| formula | method | remark | predicted Tauc gap [eV] |
|---|---|---|---|
| a-Al₂O₃-La₂O₃-SiO₂ (molar ratio 54.2:15.3:30.5) | ML-r²SCAN with HSE06's shift | a learned potential made the glass; this method failed a lab check | 6.4 |
| a-PbO-GeO₂-Al₂O₃ (molar ratio 69.2:20.9:9.9) | ML-r²SCAN with HSE06's shift | a learned potential made the glass; this method failed a lab check | 3.2 |
| a-Sn₅₁S₂₆Te₂₃ | ML-r²SCAN with HSE06's shift | a learned potential made the glass; this method failed a lab check | 0.5 |
| a-Te₅₂Sb₃₄As₁₁Ge₃ | ML-r²SCAN with HSE06's shift | a learned potential made the glass; this method failed a lab check | 0.6 |